Approximate values from a learned model for real and hypothetical materials.

With ML-DFT-r2SCAN, we obtain for tetragonal TiCuCo2Ir2Ga2 in P-4m2, No. 115 a ħω_p,min of 2.9 eV.
Calculations on orthorhombic Y-Mg-Ru compound YMg2Ru2 in Cmcm, No. 63 with ML-DFT-r2SCAN yield a ħω_p,min of 2.7 eV.
Calculations on hexagonal Pr-Cu-Sn compound PrCuSn in P6_3/mmc, No. 194 with ML-DFT-r2SCAN yield a ħω_p,min of 1.5 eV.
Calculations on W6RhPt2 in P-62m with ML-DFT-r2SCAN yield a ħω_p,min of 3.5 eV.
With ML-DFT-r2SCAN, we obtain for orthorhombic Y-Mg-Pt compound YMgPt10 in Pmmm, No. 47 a ħω_p,min of 4.4 eV.
With ML-DFT-r2SCAN, we obtain for tetragonal BaMn9NbAgSb3P in P4/nmm, No. 129 a ħω_p,min of 0.9 eV.
With ML-DFT-r2SCAN, we obtain for tetragonal Mn-Fe-Ag-Au compound Mn4Fe2Ag2Au7 in P4mm, No. 99 a ħω_p,min of 4.3 eV.
Calculations on monoclinic Ca-Mg-Pd compound CaMg3Pd in P2_1/m, No. 11 with ML-DFT-r2SCAN yield a ħω_p,min of 4.4 eV.
Calculations on rhombohedral Hf8C4N in R-3m, No. 166 with ML-DFT-r2SCAN yield a ħω_p,min of 2.3 eV.
Calculations on hexagonal titanium aluminum carbide (Ti2AlC) in P6_3/mmc, No. 194 with ML-DFT-r2SCAN yield a ħω_p,min of 2.1 eV.
With ML-DFT-r2SCAN, we obtain for rhombohedral manganese iron silicide (MnFe3Si4) in R3, No. 146 a ħω_p,min of 1.6 eV.
With ML-r²SCAN+rVV10, we obtain for rhombohedral TaTi12Se12S8 in R-3m, No. 166 a ħω_p,min of 1.0 eV.